the β-Co(110)/LaSn₃(110) interface was studied in ML-r²SCAN+rVV10, where its contact potential equals 0.60 eV.

the Nb₂GaC(0001)/Pd(100) interface was studied in ML-r²SCAN+rVV10, where its contact potential equals -0.35 eV.

P63/mmc PtSb(10-11) on Fm-3m Pt(111) was studied in ML-r²SCAN+rVV10, where its contact potential equals -0.95 eV.

Within ML-r²SCAN+rVV10, the Pt₂Si₃(0001)/Sn(100) interface is found to have a contact potential of 0.28 eV.

Within ML-r²SCAN+rVV10, the In(101)/Ru(101̄1) interface, coincidence cell 3 is found to have a contact potential of -1.06 eV.

the Pt(111)/ScTe(101̄1) interface was studied in ML-r²SCAN+rVV10, where its contact potential equals 2.70 eV.

the YGe(001)/Nb₅Se₄(110) interface, coincidence cell 2 was studied in ML-r²SCAN+rVV10, where its contact potential equals -0.52 eV.

Within ML-r²SCAN+rVV10, the Ni₃Sn₄(201̄)/Ir(100) interface is found to have a contact potential of -1.29 eV.

Within ML-r²SCAN+rVV10, the TiRe(100)/WN(0001) interface is found to have a contact potential of -0.84 eV.

the Al(111)/body-centered cubic W(110) interface was studied in ML-r²SCAN+rVV10, where its contact potential equals -0.86 eV.

Fm-3m Ac(100) on P63/mmc Nb2AlC(0001) was studied in ML-r²SCAN+rVV10, where its contact potential equals -2.04 eV.

Within ML-r²SCAN+rVV10, I4/mcm Fe2B(001) on Pm-3m YPt3(111) is found to have a contact potential of 0.99 eV.